A fitted model's guesses for possibly hypothetical materials:

Formula  Symmetry  Method  Remark  Result
Sr₆Ca₂Mg  P4₂/mnm, no. 136  ML-r2SCAN meta-GGA  -  resistivity–mean free path product along the best axis 29.5 ×10⁻¹⁶ Ω m²
Cu(001) bonded to BeO(112̄0)  -  ML-r²SCAN+rVV10  this method failed a lab check  equilibrium contact angle 131 degrees